# Predictions of a model fitted to DFT for known or invented materials

ML-r2SCAN with HSE06's shift gives gallium-silicon-arsenic-sulfur glass (9 at.% Ga, 20 at.% Si, 57 at.% As and 14 at.% S) (remark: a learned potential made the glass; this method failed a lab check) a predicted optical band gap E_g from the Tauc plot of 1.22 eV.